Output of a DFT surrogate for materials that may not exist (not calculations)

crystal; symmetry; theory; predicted direct gap Eg,dir with spin-orbit coupling included [eV]
cesium gold chloride Cs2AuCl5; I4mm, #107; ML-HSE06; 1.9
BGa3N4; Cm, #8; ML-GW (G₀W₀@r2SCAN); 4.1
HgSbF; R3m; ML-GW (G₀W₀@r2SCAN); 2.0
K3AuGe4; Pmmn; ML-r2SCAN; 1.0
TeP2; Pna21, #33; ML-HSE06; 1.3
Tl3VSe2Te2; Fmm2, #42; ML-r2SCAN+rVV10; 1.0
Ba3TeS2; P-3m1, #164; ML-HSE06; 2.4
Co2Ra3S3; R-3; ML-HSE06; 1.2
Cs8Cd3Po2Te5; P-1, #2; ML-HSE06; 1.9
potassium sodium tin antimonide KNa4SnSb3; P21/c, #14; ML-r2SCAN+rVV10; 0.6
Sr3GeBr2; Fddd, #70; ML-r2SCAN+rVV10; 0.6
AuSBr; P63, #173; ML-HSE06; 1.8
C7H7LiINO2; P21/c, #14; ML-HSE06; 3.3
cesium cadmium tin oxide Cs2CdSnO4; I-4, #82; ML-HSE06; 3.4
yttrium actinium niobium oxide YAcNb2O8; I-4, #82; ML-HSE06; 5.7
BaZn2Si2O7; I4/mmm, #139; ML-r2SCAN; 4.1